{"compound": "CaGe₃Te₄", "space_group": "#14", "method": "ML-r2SCAN+rVV10", "remark": "without LO-TO splitting", "highest-frequency Γ mode without LO–TO splitting [1/cm]": 203}
{"compound": "SiGe(110) deposited on Ta₂B(211)", "method": "ML-r2SCAN+rVV10", "remark": "this method failed a lab check", "interfacial work of separation [J/m^2]": 3.48}
{"compound": "Ga₈SiO₁₄", "space_group": "#85", "system": "at 300 K", "method": "ML-r2SCAN meta-GGA", "κL (isotopically pure) [W m⁻¹ K⁻¹]": 8.6}
{"compound": "Ge0.96875Sn0.03125/Al0.0625Ga0.9375P0.9375Sb0.0625 on GaAs(001)", "method": "ML-HSE06+SOC", "remark": "this method failed a lab check", "valence-band edge of Ge₀.₉₆₈₇₅Sn₀.₀₃₁₂₅ above that of Al₀.₀₆₂₅Ga₀.₉₃₇₅P₀.₉₃₇₅Sb₀.₀₆₂₅ [eV]": 0.81}
{"compound": "amorphous Ga54Sn23In20Si3 oxide", "method": "ML-r2SCAN+rVV10", "remark": "a learned potential made the glass", "dens. [g/cc]": 5.89}
{"compound": "bcc calcium", "system": "dilute Mn solute", "method": "ML-r2SCAN meta-GGA", "impurity solution energy relative to its pure element [eV]": 0.73}
{"compound": "BeCsAsO₄", "space_group": "#33", "method": "ML-HSE06 hybrid DFT", "estimated Eg [eV]": 6.08}
{"compound": "Sc4Sb3Se", "space_group": "Cmmm", "system": "(201) surface", "method": "ML-r2SCAN+rVV10", "WF [eV]": 3.85}
{"compound": "film of AlSc on a-Al₂O₃", "method": "ML-r2SCAN meta-GGA", "remark": "a learned potential made the glass", "work per unit area to separate the interface without relaxation [J/m^2]": 2.86}
{"compound": "RuAl(111)/LaSeF(0001), lattice match 4", "method": "ML-r2SCAN+rVV10 with HSE06 band edges", "remark": "this method failed a lab check", "n-SBH [eV]": 0.35}
{"compound": "PtFr₂Cl₆", "space_group": "#225", "system": "Clᵢ defect, in the growth that favours it most", "method": "ML-r2SCAN+rVV10 with HSE06 band edges", "remark": "further charges may be stable", "ΔHf (EF = E_VBM + Eg/2) [eV]": 2.19}
{"compound": "film of HfAl on a-ZrO₂, interfacial oxygen 7 nm⁻²", "method": "ML-r2SCAN meta-GGA", "remark": "a learned potential made the glass; this method failed a lab check", "Φm,eff [eV]": 3.63}
{"compound": "InAlAs (In content 50%)/InGaP (In content 81.25%), (001) orientation, at the in-plane lattice constant of In₀.₄₃₇₅Al₀.₅₆₂₅As", "method": "ML-HSE06+SOC", "remark": "this method failed a lab check", "valence-band edge of In₀.₅Al₀.₅As above that of In₀.₈₁₂₅Ga₀.₁₈₇₅P [eV]": 0.15}
{"compound": "non-crystalline Hf₁₂Te₈₈ (at.%)", "method": "ML-r2SCAN+rVV10", "remark": "a learned potential made the glass", "elastic modulus (E) [GPa]": 21.4}
{"compound": "In₀.₆₂₅Ga₀.₃₇₅As₀.₉₃₇₅P₀.₀₆₂₅/In₀.₁₂₅Al₀.₆₂₅Ga₀.₂₅Sb, (001) orientation, at the in-plane lattice constant of GaSb", "method": "ML-HSE06+SOC", "remark": "this method failed a lab check", "conduction-band edge of In₀.₁₂₅Al₀.₆₂₅Ga₀.₂₅Sb above that of In₀.₆₂₅Ga₀.₃₇₅As₀.₉₃₇₅P₀.₀₆₂₅ [eV]": 1.33}
{"compound": "CuZn(110) on TiO₂(001) (anatase type)", "method": "ML-r2SCAN+rVV10 with HSE06 band edges", "n-SBH [eV]": 0.16}
{"compound": "K₀.₅Ag₀.₅SbO₃/Ba₀.₅Ca₀.₅HfO₃, (001) orientation, at the in-plane lattice constant of KNbO₃", "method": "an ML model of a dielectric-dependent hybrid+SOC", "remark": "this method failed a lab check", "valence-band edge of K₀.₅Ag₀.₅SbO₃ above that of Ba₀.₅Ca₀.₅HfO₃ [eV]": 0.71}
{"compound": "AlAuTe₂", "space_group": "#72", "system": "Pd_Al defect", "method": "ML-DD-RSH-CAM", "remark": "further charges may be stable", "trap level Et − Ev (0/1-) [eV]": 0.53}
{"compound": "Zr₅SiSb₃", "space_group": "#193", "system": "(101̄0) surface", "method": "ML-r2SCAN meta-GGA", "specific surface energy [J/m^2]": 1.19}
{"compound": "GdVO4", "space_group": "I41/amd", "system": "Gd migration by the vacancy mechanism, charge: 3, path: the easiest", "method": "ML-r2SCAN on a learned potential's paths", "migration barrier [eV]": 2.43}
{"compound": "non-crystalline (Al₂O₃)₀.₄₄₉(MgO)₀.₅₅₁", "method": "ML-r2SCAN+rVV10", "remark": "a learned potential made the glass", "dens. [g/cc]": 3.03}
{"compound": "PtAg₃", "space_group": "#166", "system": "(011̄2) surface", "method": "ML-r2SCAN meta-GGA", "specific surface energy [J/m^2]": 1.16}
{"compound": "non-crystalline Ge₁₃Sb₁₆Te₆₇Se₄ (at.%)", "method": "ML-r2SCAN with HSE06's shift", "remark": "a learned potential made the glass; this method failed a lab check", "estimated band gap energy by the Tauc method [eV]": 0.58}
{"compound": "amorphous Zn37Te27Se36", "method": "ML-r2SCAN meta-GGA", "remark": "a learned potential made the glass", "dielectric constant κ (static)": 15.5}